formula; space group; method; result
ordered YIrIn0.5Al0.5; Ibam, No. 72; ML-r²SCAN; bulk modulus (K) 116 GPa
ordered LiCl0.75Br0.25; I-42m, No. 121; ML-r2SCAN+rVV10; energy separation to the next conduction band 1.27 eV
Mg3N4W; Pmn21, No. 31; ML-r²SCAN; maximum IR mode intensity 1902 km/mol
DyGaGePd2; P4/nmm, No. 129; ML-r²SCAN; interband part of Im ε(ω) at a photon energy of 5 eV 7.32